Estimates, from a fitted model

Chapter 3 focuses on Ag3YF6 (I4/mmm), with an ML-estimated lattice constant c of 6.61 Angstrom. Chapter 3 focuses on Sc0.92Dy0.08MnO3 (P63cm), with an ML-estimated lattice constant c of 12.54 Angstrom.